Estimates, from a fitted model

Columns: ML-estimated lattice constant c [nm]; ML-estimated highest phonon frequency [cm^-1]; ML-estimated modulus of compression [GPa]; ML-estimated melting point [K]; ML-estimated atomic volume [Å³]
FeSb5Sr6 (P6_3/mcm, #193): 0.96 194 39 1568 34
Pt4S (P-42_1c, #114): 0.62 324 200 1334 15.3
B2Ce3Cu7 (R-3m, #166): 1.40 528 100 1201 15.7
FeKO9P3 (P-6c2, #188): 1.22 1243 52 1098 13.3
CuEuP2 (P4/nmm, #129): 1.03 314 70 1353 18.7
Zr2Fe12Mo3.5W3.5 (P-6, #174): 0.64 333 230 1821 13.5
GdInO6Sr3 (R-3c, #167): 1.33 608 110 2165 15.3
HfP (P6_3/mmc, #194): 1.26 374 150 2515 17.8